Approximate values from a learned model for real and hypothetical materials

| Compound | Symmetry | Functional | Remark | Estimated minimum direct band gap [eV] |
|---|---|---|---|---|
| AgCr2BiO8 | I-4m2, no. 119 | ML-HSE06 | - | 2.51 |
| KCdAlP2 | P2/m, no. 10 | ML-HSE06 | - | 1.94 |
| KNbZnF7 | P4, no. 75 | ML-HSE06 | - | 2.80 |
| Bi2S2ICl | Pmm2, no. 25 | ML-r2SCAN+rVV10 | - | 1.60 |
| ScIrO6 | P2, no. 3 | ML-r2SCAN+rVV10 | - | 0.70 |
| Li2Al2VCr9O19 | R3m, no. 160 | ML-HSE06 | - | 3.01 |
| K4PrNiTeBr2O7 | P-1, no. 2 | ML-HSE06 | 4f levels left out | 2.30 |
| Ba3SrMn3SnTe8 | C2/c, no. 15 | ML-r2SCAN+rVV10 | - | 1.46 |
| K5Ta2Nb3O10F10 | I4/m, no. 87 | ML-r2SCAN | - | 3.27 |
| C10H10BiCl5O2 | P-1, no. 2 | ML-HSE06 | - | 4.01 |
| Al4SnSe7 | Pmn2_1, no. 31 | ML-r2SCAN+rVV10 | - | 2.92 |
| BiFe3O6 | P6_3/mcm, no. 193 | ML-HSE06 | - | 2.82 |
| NdAmGeO5 | Pbca, no. 61 | ML-HSE06 | 4f levels left out | 3.23 |
| Ba2YMn9Cu2O16 | Imm2, no. 44 | ML-r2SCANh | - | 1.47 |
| H11C10NO4 | P-3m1, no. 164 | ML-r2SCAN+U | - | 3.05 |
| SrH2P2O7 | C2/c, no. 15 | ML-HSE06 | - | 7.76 |
| Rb3Sr3Si3IrO14 | Pm-3m | ML-HSE06 | - | 1.52 |
| Fr4Br3Cl | Cmmm, no. 65 | ML-r2SCAN+rVV10 | - | 4.38 |
| V4SiGeO10 | P-1 | ML-HSE06 | - | 2.59 |
| NiZrSi2O7 | P1 | ML-r2SCAN+U | - | 4.17 |
| Sc2S3 (scandium(III) sulfide) | Imm2, no. 44 | ML-r2SCAN+rVV10 | - | 1.84 |
| C5H6N2OP | P2_1/c, no. 14 | ML-HSE06 | - | 3.74 |
| Al2VO5 | Pmc2_1, no. 26 | ML-r2SCAN | - | 0.72 |
| C7H8BrCuNO | P-1, no. 2 | ML-HSE06 | - | 2.71 |
| Y3PbIn3Br8 | R-3m, no. 166 | ML-r2SCAN+rVV10 | - | 1.62 |
| BeCd2SeS2 | Cmc2_1, no. 36 | ML-HSE06 | - | 2.72 |
| Rb2Na3InI6 | C2/m, no. 12 | ML-r2SCAN+rVV10 | - | 3.22 |
| KTl2SbI6 | R3, no. 146 | ML-r2SCAN+rVV10 | - | 2.41 |
| Y2SnSe4 | C2/m | ML-HSE06 | - | 1.72 |
| K2La2CeO6 | C2/m, no. 12 | ML-HSE06 | - | 4.46 |
| CaCoN3 | C2/m | ML-HSE06 | - | 1.88 |
| Ca5Co3C4O16 | P-1 | ML-r2SCAN | - | 2.15 |